Properties predicted by machine learning for real and hypothetical materials (not simulated directly):

## Ir impurity in Pt at T = 550 K
ML-r²SCAN results
GB segregation free energy: 0.04 eV

## Sb impurity in Au at T = 550 K
ML-r²SCAN results
GB segregation free energy: -0.36 eV